These calculated values have been blurred a little, so none is exact

When scandium substituting for silicon beside germanium replacing a silicon atom in 4H-SiC is calculated with approximate HSE06 (remark: at or just beyond a band edge in HSE06), the transition level above valence band (+1/0) is -0.3 eV.